Neural-network predictions for known or invented materials:

MgMn₂(PO₄)₂ in P1̄, no. 2 was studied in ML-r2SCAN+U and HSE06, where its electronic part of the relative permittivity (εel) equals 2.7.